Surrogate-model predictions (not simulated directly).

[ML-r2SCAN+rVV10 with HSE06 band edges] P-3m1 Ta2C(01-11) on Cmcm SnSe(010) (remark: this method failed a lab check): Schottky barrier to the conduction band = -0.1 eV
[ML-r2SCAN+rVV10 with HSE06 band edges] SnO₂(100) with a body-centered cubic W(110) overlayer, fit 3 (remark: this method failed a lab check): Schottky barrier to the conduction band = -0.5 eV
[ML-r2SCAN+rVV10 with HSE06 band edges] Si₃Ge(112) [diamond structure (110)] with a Ni₃Sn₄(100) overlayer (remark: this method failed a lab check): Schottky barrier to the conduction band = 0.5 eV
[ML-r2SCAN+rVV10 with HSE06 band edges] Pnnm CuSe2(101) on P4/nmm LaOF(001) (remark: this method failed a lab check): Schottky barrier to the conduction band = 4.4 eV
[ML-r2SCAN+rVV10 with HSE06 band edges] trigonal Si₃N₄(101̄0) with a TiN(100) overlayer (remark: this method failed a lab check): Schottky barrier to the conduction band = 3.7 eV
[ML-r2SCAN+rVV10 with HSE06 band edges] cubic CdSe(110) with a MgPd(100) overlayer (remark: this method failed a lab check): Schottky barrier to the conduction band = -0.1 eV
[ML-r2SCAN+rVV10 with HSE06 band edges] P63/mmc Be(10-10) on Fm-3m BaF2(111) (remark: this method failed a lab check): Schottky barrier to the conduction band = 2.4 eV
[ML-r2SCAN+rVV10 with HSE06 band edges] Fm-3m ZrN(100) on I4/mmm Sr3Ti2O7(001) (remark: this method failed a lab check): Schottky barrier to the conduction band = 0.0 eV
[ML-r2SCAN+rVV10 with HSE06 band edges] hexagonal CdSe(101̄0) with a Zr(0001) overlayer (remark: this method failed a lab check): Schottky barrier to the conduction band = -0.2 eV
[ML-r2SCAN+rVV10 with HSE06 band edges] ZrGeTe₄(010) with a Ni₃Sn₄(100) overlayer (remark: this method failed a lab check): Schottky barrier to the conduction band = 0.4 eV
[ML-r2SCAN+rVV10 with HSE06 band edges] P213 CoSi(110) on P63mc AlN(10-10), fit 2 (remark: this method failed a lab check): Schottky barrier to the conduction band = 2.7 eV
[ML-r2SCAN+rVV10 with HSE06 band edges] Ca₂PI(101̄4) with a NiSi(111) overlayer (remark: this method failed a lab check): Schottky barrier to the conduction band = 1.0 eV
[ML-r2SCAN+rVV10 with HSE06 band edges] Li₂CeN₂(0001) with a HfSi₂(010) overlayer (remark: this method failed a lab check): Schottky barrier to the conduction band = 0.8 eV
[ML-r2SCAN+rVV10 with HSE06 band edges] Fd-3m LaNi2(110) on R-3m Ba2NF(10-14) (remark: this method failed a lab check): Schottky barrier to the conduction band = 0.1 eV
[ML-r2SCAN+rVV10 with HSE06 band edges] Pnma PtSi(101) on P-43m Cu3NbSe4(100) (remark: this method failed a lab check): Schottky barrier to the conduction band = 0.9 eV
[ML-r2SCAN+rVV10 with HSE06 band edges] InF₃(011̄2) with a Tm(0001) overlayer, fit 4 (remark: this method failed a lab check; 4f levels left out): Schottky barrier to the conduction band = -0.1 eV
[ML-r2SCAN+rVV10 with HSE06 band edges] GeSe(100) with a RuB₂(110) overlayer (remark: this method failed a lab check): Schottky barrier to the conduction band = 0.6 eV
[ML-r2SCAN+rVV10 with HSE06 band edges] Pm-3m RuAl(110) on I4/mmm Sr4P2O(001), fit 2 (remark: this method failed a lab check): Schottky barrier to the conduction band = 0.3 eV
[ML-r2SCAN+rVV10 with HSE06 band edges] Bi₂In₄S₉(001) with a Fe(110) overlayer (remark: this method failed a lab check): Schottky barrier to the conduction band = 0.3 eV
[ML-r2SCAN+rVV10 with HSE06 band edges] P63/mmc Hf(0001) on F-43m ZnSe(110) (remark: this method failed a lab check): Schottky barrier to the conduction band = 0.2 eV
[ML-r2SCAN+rVV10 with HSE06 band edges] hexagonal MoS₂(0001) with a RuAl(110) overlayer (remark: this method failed a lab check): Schottky barrier to the conduction band = 0.6 eV
[ML-r2SCAN+rVV10 with HSE06 band edges] P-3m1 Co2AlSi2(01-11) on I4/mmm Sr2TiO4(001) (remark: this method failed a lab check): Schottky barrier to the conduction band = 0.0 eV
[ML-r2SCAN+rVV10 with HSE06 band edges] PtBr₂(0001) [P3̄m1] with a V(100) overlayer (remark: this method failed a lab check): Schottky barrier to the conduction band = 1.0 eV
[ML-r2SCAN+rVV10 with HSE06 band edges] TbVO₄(100) with a Cu(111) overlayer (remark: this method failed a lab check; 4f levels left out): Schottky barrier to the conduction band = 0.4 eV
[ML-r2SCAN+rVV10 with HSE06 band edges] KH(100) with a Ti₂GaN(0001) overlayer (remark: this method failed a lab check): Schottky barrier to the conduction band = 0.5 eV
[ML-r2SCAN+rVV10 with HSE06 band edges] Pm-3m CuAu3(100) on I-42d CuAlS2(110) (remark: this method failed a lab check): Schottky barrier to the conduction band = 1.8 eV
[ML-r2SCAN+rVV10 with HSE06 band edges] P63/mmc Cr2AlC(0001) on P42/nmc ZrO2(001) (remark: this method failed a lab check): Schottky barrier to the conduction band = 1.1 eV
[ML-r2SCAN+rVV10 with HSE06 band edges] BaNb₂O₆(021) with a NbAs(001) overlayer (remark: this method failed a lab check): Schottky barrier to the conduction band = 0.3 eV
[ML-r2SCAN+rVV10 with HSE06 band edges] C2/m TaAs2(100) on I41/a SrMoO4(001) (remark: this method failed a lab check): Schottky barrier to the conduction band = 0.9 eV
[ML-r2SCAN+rVV10 with HSE06 band edges] Pm-3m LuMg(100) on Cmc21 Y3GaO6(110) (remark: this method failed a lab check): Schottky barrier to the conduction band = 1.0 eV
[ML-r2SCAN+rVV10 with HSE06 band edges] Fm-3m YP(100) on R3m GeTe(11-20) (remark: this method failed a lab check): Schottky barrier to the conduction band = 0.7 eV
[ML-r2SCAN+rVV10 with HSE06 band edges] BiInO₃(100) with a NbPd₃(112) overlayer (remark: this method failed a lab check): Schottky barrier to the conduction band = 1.6 eV